Estimates, from a fitted model

Columns: ML-estimated specific resistance [microhm-centimetres]; ML-estimated heat of formation [eV/atom]; ML-estimated bulk modulus B [GPa]; ML-estimated atomic volume [Å³]
TiAsCr = 275 -0.67 143 14.47
Rh$_3$Bi$_4$Ce$_2$ = 159 -0.72 88 23.7
DyOs4Ge12 = 169 -0.22 150 16.93
Ti$_2$Ge$_5$ = 33.8 -0.42 122 16.10
Ru$_2$KAs$_2$ = 80 -0.45 44.1 20.9
PtPr$_3$ = 191 -0.66 48.2 29.3
BiAgHo = 60 -0.59 65 25.1
Er4.25Ce0.75Pd2In4 = 77 -0.73 73 24.1
Sn$_{13}$Ir$_4$Y$_3$ = 82 -0.55 101 22.3
InCu$_3$ = 6.5 -0.06 116 13.94
CeNi$_{0.6984}$Pt$_{0.0216}$Bi$_{2.14}$ = 111 -0.65 69 26.5
NiTl = 22.3 0.05 95 18.09
Fe0.8Cu0.2 = 16.2 0.08 132 12.17
YbNi4Si2 = 63 -0.67 163 13.07
ordered Hf$_{0.5}$Ti$_{0.5}$Ta$_{0.5}$Nb$_{0.5}$C$_2$ = 53 -0.93 276 11.23
Si7Ni16Ru6 = 140 -0.45 224 11.53